Surrogate-model predictions

Task: estimate the ML-estimated r2SCAN+rVV10 result for Zr(0001) (P6$_{3}$/mmc) covered by HfMo$_{2}$(100) (Fd$\bar{3}$m).
Answer: work of separation W$_{sep}$ 4.42 J/m2

Q: What does ML-estimated r2SCAN+rVV10 give for Re(0001) on a KCl(001) substrate (remark: this method failed a lab check: a work of adhesion's change between two substrates)?
A: The work of separation W$_{sep}$ is 0.36 J/m2.

Task: estimate the ML-estimated r2SCAN+rVV10 result for InGaO$_{3}$(10$\bar{1}$0) (P6$_{3}$/mmc) covered by MgAl$_{2}$C$_{2}$(0001) (P$\bar{3}$m1).
Answer: work of separation W$_{sep}$ 2.05 J/m2

Q: What does ML-estimated r2SCAN+rVV10 give for Ta$_{2}$C(0001) (P$\bar{3}$m1) covered by B$_{13}$C$_{2}$(01$\bar{1}$5) (R$\bar{3}$m)?
A: The work of separation W$_{sep}$ is 4.69 J/m2.

Task: estimate the ML-estimated r2SCAN+rVV10 result for RbTbSe$_{2}$(10$\bar{1}$4) (R$\bar{3}$m) covered by NiSi$_{2}$(111) (Fm$\bar{3}$m) (remark: this method failed a lab check: work of separation).
Answer: work of separation W$_{sep}$ 0.54 J/m2

Task: estimate the ML-estimated r2SCAN+rVV10 result for CaWO$_{4}$(001) (I4$_{1}$/a) covered by LiZn(111) (Fd$\bar{3}$m) (remark: this method failed a lab check: work of separation).
Answer: work of separation W$_{sep}$ 0.92 J/m2

Q: What does ML-estimated r2SCAN+rVV10 give for PbS(100) (Fm$\bar{3}$m) covered by TaAs(101) (I4$_{1}$md) (remark: this method failed a lab check: work of separation)?
A: The work of separation W$_{sep}$ is 1.11 J/m2.

Task: estimate the ML-estimated r2SCAN+rVV10 result for Ta$_{3}$AlC$_{2}$(0001) (P6$_{3}$/mmc) covered by IrO$_{2}$(100) (P4$_{2}$/mnm).
Answer: work of separation W$_{sep}$ 5.48 J/m2